Estimates for ideal, clean interfaces

Formula; Method; Remark; Work of separation W_sep [J/m²]
V6Si5 (010)/B (01-12) junction; ML-predicted r2SCAN+rVV10; this method failed a lab check: work of separation; 3.5
Nb (110)/ZnSiN2 (120) junction; ML-predicted r2SCAN+rVV10; this method failed a lab check: work of separation; 3.1
CaZnF4 (101)/MgBe2N2 (0001) junction; ML-predicted r2SCAN+rVV10; -; 1.2
LaPd3 (100)/Ba3MgNb2O9 (10-12) junction; ML-predicted r2SCAN+rVV10; this method failed a lab check: work of separation; 1.3
ZrIr3 (111)/Al (100) junction; ML-predicted r2SCAN+rVV10; -; 4.5
P-6m2 WN(10-12) on P41212 Ti5Si4(100); ML-predicted r2SCAN+rVV10; -; 4.5
I-4 Ni3P(110) on Fm-3m Cu(100); ML-predicted r2SCAN+rVV10; -; 2.8
ScB2 (10-11)/ScSi (111) junction; ML-predicted r2SCAN+rVV10; -; 2.8
Cu2SnTe3 (121)/BaMoO3 (111) junction; ML-predicted r2SCAN+rVV10; -; 1.8
Pnma PtSi(011) on P63/mmc ScAl3C3(0001); ML-predicted r2SCAN+rVV10; this method failed a lab check: work of separation; 3.7
Zr5Te4 (110)/NbSb2 (10-1) junction; ML-predicted r2SCAN+rVV10; -; 0.9
MoP (0001)/MgO2H2 (0001) junction; ML-predicted r2SCAN+rVV10; this method failed a lab check: work of separation; 0.7
body-centered cubic W (110)/SrMnO3 (110) junction; ML-predicted r2SCAN+rVV10; this method failed a lab check: work of separation; 3
Ni2Ge (100)/TaSb2 (10-1) junction; ML-predicted r2SCAN+rVV10; -; 1.6
P-3m1 Ag2F(01-11) on R-3 Ba2BiSbO6(01-12); ML-predicted r2SCAN+rVV10; this method failed a lab check: work of separation; 1
P63/mmc Zn(0001) on P63/mmc Hf(10-10); ML-predicted r2SCAN+rVV10; -; 2.9
cubic C (100)/Li2Se (111) junction; ML-predicted r2SCAN+rVV10; -; 0.7
HfB2 (10-11)/Ag3Sn (021) junction; ML-predicted r2SCAN+rVV10; -; 2.1
Ti (0001)/KTbS2 (10-14) junction; ML-predicted r2SCAN+rVV10; this method failed a lab check: work of separation; 2
ZrSiS (001)/FeRh (100) junction; ML-predicted r2SCAN+rVV10; -; 2.1
CdTe (110)/Ag2BaSnS4 (001) junction; ML-predicted r2SCAN+rVV10; -; 0.3
MnPt (001)/t-ZrO2 (001) junction; ML-predicted r2SCAN+rVV10; this method failed a lab check: work of separation; 1.7
Fd-3m LuIr2(111) on Pm-3m ThRh3(111); ML-predicted r2SCAN+rVV10; -; 3.8
TlBiS2 (01-12)/GaAs (100) junction; ML-predicted r2SCAN+rVV10; -; 0.8
TiSi (110)/Pb (100) junction; ML-predicted r2SCAN+rVV10; -; 1.4
Pd7Se2 (10-1)/La2Sn2O7 (100) junction; ML-predicted r2SCAN+rVV10; this method failed a lab check: work of separation; 1.4
YP (100)/CuAl (001) junction; ML-predicted r2SCAN+rVV10; -; 1.8
hexagonal Co (0001)/SrCu2O2 (101) junction; ML-predicted r2SCAN+rVV10; this method failed a lab check: work of separation; 1
Cd (0001) deposited on YSi (010); ML-predicted r2SCAN+rVV10; this method has passed no lab check, and failed one on pairs that react; 1.5
CaO2 (001)/Ba2PCl (10-14) junction; ML-predicted r2SCAN+rVV10; -; 1.9
Cu (100)/Ca2ZnN2 (001) junction; ML-predicted r2SCAN+rVV10; this method failed a lab check: work of separation; 1.4
R-3m SrCN2(01-12) on R3c BiAlO3(11-20); ML-predicted r2SCAN+rVV10; -; 1.4